## ScAg4Sn in P6/mmm
ML-r2SCAN results
ΔEf: -0.12 eV/atom

## MnRb2Te2 in Ibam, orthorhombic
ML-r2SCAN results
ΔEf: -1.09 eV/atom